| Formula | Theory | Remark | Result |
|---|---|---|---|
| β-(AlxGa1−x)2O3 (x = 0.375)/β-(AlxIn1−x)2O3 (x = 0.75), strained to β-Al0.5In0.5GaO3 (001) | an ML model of a dielectric-dependent hybrid + spin-orbit coupling | this method failed a lab check | VBO (β-Al0.75Ga1.25O3 − β-Al1.5In0.5O3) 0.29 eV |
| β-Al1.25In0.25Ga0.5O3/β-(AlxGa1−x)2O3 (x = 0.375), strained to β-Al0.25In0.25Ga1.5O3 (010) | an ML model of a dielectric-dependent hybrid + spin-orbit coupling | this method failed a lab check | VBO (β-Al1.25In0.25Ga0.5O3 − β-Al0.75Ga1.25O3) -0.18 eV |
| AgNbO3/KTaO3, strained to LSAT (001) | an ML model of a dielectric-dependent hybrid + spin-orbit coupling | this method failed a lab check | VBO (AgNbO3 − KTaO3) 1.22 eV |
| AgNbO3/Ba0.5Ca0.5Zr0.25Hf0.75O3, strained to LaAl0.25Sc0.75O3 (001) | an ML model of a dielectric-dependent hybrid + spin-orbit coupling | this method failed a lab check | VBO (AgNbO3 − Ba0.5Ca0.5Zr0.25Hf0.75O3) 1.23 eV |
| β-Al1.25In0.25Ga0.5O3/β-(AlxGa1−x)2O3 (x = 0.375), strained to β-Al0.25Ga1.75O3 (−201) | an ML model of a dielectric-dependent hybrid + spin-orbit coupling | this method failed a lab check | VBO (β-Al1.25In0.25Ga0.5O3 − β-Al0.75Ga1.25O3) 0.02 eV |
| NaSbO3/SrxPb1−xTiO3 (x = 0.5), strained to SrTiO3 (001) | an ML model of a dielectric-dependent hybrid + spin-orbit coupling | this method failed a lab check | VBO (NaSbO3 − Sr0.5Pb0.5TiO3) -1.94 eV |
| β-(AlxGa1−x)2O3 (x = 0.375)/β-AlxIn1−xGaO3 (x = 0.75), strained to β-Al0.25In0.5Ga1.25O3 (−201) | an ML model of a dielectric-dependent hybrid + spin-orbit coupling | this method failed a lab check | VBO (β-Al0.75Ga1.25O3 − β-Al0.75In0.25GaO3) -0.07 eV |
| β-Al1.5In0.25Ga0.25O3/β-(AlxGa1−x)2O3 (x = 0.375), strained to β-Al0.25In0.25Ga1.5O3 (010) | an ML model of a dielectric-dependent hybrid + spin-orbit coupling | this method failed a lab check | VBO (β-Al1.5In0.25Ga0.25O3 − β-Al0.75Ga1.25O3) -0.23 eV |
| AgTaO3/PbTiO3, strained to La0.5Y0.5ScO3 (001) | an ML model of a dielectric-dependent hybrid + spin-orbit coupling | this method failed a lab check | VBO (AgTaO3 − PbTiO3) -0.52 eV |
| KTaO3/AgTaxNb1−xO3 (x = 0.5), strained to SrTiO3 (001) | an ML model of a dielectric-dependent hybrid + spin-orbit coupling | this method failed a lab check | VBO (KTaO3 − AgTa0.5Nb0.5O3) -0.96 eV |
| PbSnO3/BaTiO3, strained to Ba0.5Ca0.5HfO3 (001) | an ML model of a dielectric-dependent hybrid + spin-orbit coupling | this method failed a lab check | VBO (PbSnO3 − BaTiO3) 0.15 eV |
| KTaO3/LaxY1−xScO3 (x = 0.5), strained to LSAT (001) | an ML model of a dielectric-dependent hybrid + spin-orbit coupling | this method failed a lab check | VBO (KTaO3 − La0.5Y0.5ScO3) -0.30 eV |
| β-Al1.25In0.25Ga0.5O3/β-Al0.5In0.25Ga1.25O3, strained to β-In0.25Ga1.75O3 (010) | an ML model of a dielectric-dependent hybrid + spin-orbit coupling | this method failed a lab check | VBO (β-Al1.25In0.25Ga0.5O3 − β-Al0.5In0.25Ga1.25O3) -0.23 eV |
| NaTa0.5Nb0.5O3/BiScO3 on PbTiO3(001) | an ML model of a dielectric-dependent hybrid + spin-orbit coupling | this method failed a lab check | VBO (NaTa0.5Nb0.5O3 − BiScO3) -0.93 eV |
| NaNbO3/LaAlxY1−xO3 (x = 0.75), strained to SrTiO3 (001) | an ML model of a dielectric-dependent hybrid + spin-orbit coupling | this method failed a lab check | VBO (NaNbO3 − LaAl0.75Y0.25O3) -0.05 eV |
| SrxPb1−xHfO3 (x = 0.5)/SrxPb1−xSnO3 (x = 0.5), strained to GdScO3 (001) | an ML model of a dielectric-dependent hybrid + spin-orbit coupling | this method failed a lab check | VBO (Sr0.5Pb0.5HfO3 − Sr0.5Pb0.5SnO3) 0.40 eV |
| LaGaxSc1−xO3 (x = 0.75)/KNbO3, strained to Sr0.5Pb0.5TiO3 (001) | an ML model of a dielectric-dependent hybrid + spin-orbit coupling | this method failed a lab check | VBO (LaGa0.75Sc0.25O3 − KNbO3) -0.05 eV |
| PbZr0.25Ti0.75O3/PbZr0.75Sn0.25O3 on SrHf0.75Sn0.25O3(001) | an ML model of a dielectric-dependent hybrid + spin-orbit coupling | this method failed a lab check | VBO (PbZr0.25Ti0.75O3 − PbZr0.75Sn0.25O3) 0.17 eV |
| BaxSr1−xTiO3 (x = 0.5)/BaxPb1−xTiO3 (x = 0.5), strained to KTa0.5Sb0.5O3 (001) | an ML model of a dielectric-dependent hybrid + spin-orbit coupling | this method failed a lab check | VBO (Ba0.5Sr0.5TiO3 − Ba0.5Pb0.5TiO3) -0.60 eV |
| Ba0.5Pb0.5Sn0.5Ti0.5O3/BiAlxGa1−xO3 (x = 0.5), strained to LaGaO3 (001) | an ML model of a dielectric-dependent hybrid + spin-orbit coupling | this method failed a lab check | VBO (Ba0.5Pb0.5Sn0.5Ti0.5O3 − BiAl0.5Ga0.5O3) -0.28 eV |
| Sr0.5Pb0.5Zr0.5Sn0.5O3/KTaO3, strained to SrSnO3 (001) | an ML model of a dielectric-dependent hybrid + spin-orbit coupling | this method failed a lab check | VBO (Sr0.5Pb0.5Zr0.5Sn0.5O3 − KTaO3) 0.72 eV |
| YAlxIn1−xO3 (x = 0.25)/KTaO3, strained to SrTiO3 (001) | an ML model of a dielectric-dependent hybrid + spin-orbit coupling | this method failed a lab check | VBO (YAl0.25In0.75O3 − KTaO3) 0.26 eV |
| PbZrO3/YScxLu1−xO3 (x = 0.5), strained to KTaO3 (001) | an ML model of a dielectric-dependent hybrid + spin-orbit coupling | this method failed a lab check | VBO (PbZrO3 − YSc0.5Lu0.5O3) 0.42 eV |
| β-Al0.75In0.5Ga0.75O3/β-Al0.25Ga1.75O3 on β-In0.25Ga1.75O3(001) | an ML model of a dielectric-dependent hybrid + spin-orbit coupling | this method failed a lab check | VBO (β-Al0.75In0.5Ga0.75O3 − β-Al0.25Ga1.75O3) 0.01 eV |